ML estimates for possibly hypothetical materials (not first-principles results)

Calculations on Ag$_6$Au$_3$Cu$_5$OSe$_4$ in Pm$\bar{3}$, no. 200 with ML-r²SCAN yield a T$_{vis}$ of a 10 nm film of 38.8 %.
Calculations on the yttrium hafnium nitride YHfN$_6$ in Pnma, no. 62 with ML-r²SCAN yield a T$_{vis}$ of a 10 nm film of 73.9 %.
Calculations on Ni$_3$RhSbTa$_6$ in I$\bar{4}$2m, no. 121 with ML-r²SCAN yield a T$_{vis}$ of a 10 nm film of 19.2 %.
With ML-r²SCAN, we obtain for ZrHfSi2As2 in P4mm a T$_{vis}$ of a 10 nm film of 25.3 %.
With ML-r²SCAN, we obtain for SrCu2Ge2 in I4/mmm a T$_{vis}$ of a 10 nm film of 39.8 %.
Calculations on Ba2TlZn in R3m with ML-r2SCAN+rVV10 yield a T$_{vis}$ of a 10 nm film of 44.5 %.
Calculations on the Ta-Co-Au compound Ta$_4$Co$_3$Au$_8$ in Cmm2, no. 35 with ML-r²SCAN yield a T$_{vis}$ of a 10 nm film of 18.3 %.
Calculations on BaAl2Rh4F in Fm-3m with ML-r²SCAN yield a T$_{vis}$ of a 10 nm film of 30.0 %.
Calculations on the Au-In-Sn compound AuInSn in F$\bar{4}$3m, no. 216 with ML-r²SCAN yield a T$_{vis}$ of a 10 nm film of 13.8 %.
With ML-r²SCAN, we obtain for Ta3Mo in Imm2 a T$_{vis}$ of a 10 nm film of 21.7 %.
Calculations on the Ca-Pt-Cu compound CaPt$_2$Cu$_3$ in C2/m, no. 12 with ML-r²SCAN yield a T$_{vis}$ of a 10 nm film of 26.5 %.
Calculations on TiNi7 in Fm-3m with ML-r²SCAN yield a T$_{vis}$ of a 10 nm film of 15.9 %.
With ML-r²SCAN, we obtain for the Sr-Pt-Ag compound SrPtAg$_2$ in R3m, no. 160 a T$_{vis}$ of a 10 nm film of 46.0 %.
Calculations on AsGa$_4$Ge$_2$La$_2$ in I4/mmm, no. 139 with ML-r²SCAN yield a T$_{vis}$ of a 10 nm film of 20.4 %.
With ML-r²SCAN, we obtain for C$_2$InNb$_4$Se in P$\bar{6}$m2, no. 187 a T$_{vis}$ of a 10 nm film of 28.6 %.
Calculations on AgAuZn in Cm with ML-r²SCAN yield a T$_{vis}$ of a 10 nm film of 42.6 %.
Calculations on La$_4$Pd$_2$Pt$_2$SiSn$_5$ in P4/nmm, no. 129 with ML-r²SCAN yield a T$_{vis}$ of a 10 nm film of 29.2 %.
With ML-r²SCAN, we obtain for the Zn-Mg-In compound Zn$_2$MgIn$_5$ in Pbam, no. 55 a T$_{vis}$ of a 10 nm film of 13.0 %.
With ML-r²SCAN, we obtain for the Ba-Pd-Sn compound BaPd$_5$Sn$_2$ in Immm, no. 71 a T$_{vis}$ of a 10 nm film of 29.7 %.
Calculations on the scandium ruthenium antimonide ScRu$_5$Sb in P4/mmm, no. 123 with ML-r²SCAN yield a T$_{vis}$ of a 10 nm film of 16.6 %.
Calculations on the Ca-Ru-In compound CaRuIn in P4/nmm, no. 129 with ML-r²SCAN yield a T$_{vis}$ of a 10 nm film of 30.1 %.
Calculations on the lanthanum rhodium indium germanide La$_3$RhIn$_3$Ge$_2$ in P$\bar{6}$2m, no. 189 with ML-r²SCAN yield a T$_{vis}$ of a 10 nm film of 19.5 %.
With ML-r²SCAN, we obtain for S$_3$SiTe$_4$Y$_8$ in R$\bar{3}$m, no. 166 a T$_{vis}$ of a 10 nm film of 51.3 %.
With ML-r²SCAN, we obtain for VWPd6 in P4/mmm a T$_{vis}$ of a 10 nm film of 11.5 %.
With ML-r²SCAN, we obtain for the V-Co-Ir compound VCoIr$_6$ in P$\bar{6}$m2, no. 187 a T$_{vis}$ of a 10 nm film of 7.98 %.
With ML-r²SCAN, we obtain for the In-Pd-Sn compound In$_4$Pd$_5$Sn in P4/mmm, no. 123 a T$_{vis}$ of a 10 nm film of 36.4 %.
With ML-r²SCAN, we obtain for Bi$_2$CaPd$_4$PtTaY in R$\bar{3}$, no. 148 a T$_{vis}$ of a 10 nm film of 22.9 %.
With ML-r²SCAN, we obtain for AuAl2 in I4/mmm a T$_{vis}$ of a 10 nm film of 50.6 %.
Calculations on Cd$_{21}$Er$_7$Ir$_2$Si$_3$ in P3m1, no. 156 with ML-r²SCAN yield a T$_{vis}$ of a 10 nm film of 22.9 %.
Calculations on Y2NiPd in Pmc21 with ML-r²SCAN yield a T$_{vis}$ of a 10 nm film of 26.6 %.
Calculations on the Ba-Ca-Al compound BaCa$_2$Al$_4$ in Immm, no. 71 with ML-r²SCAN yield a T$_{vis}$ of a 10 nm film of 35.5 %.
Calculations on the Mn-Co compound Mn$_3$Co in P6$_3$/mmc, no. 194 with ML-r²SCAN yield a T$_{vis}$ of a 10 nm film of 17.5 %.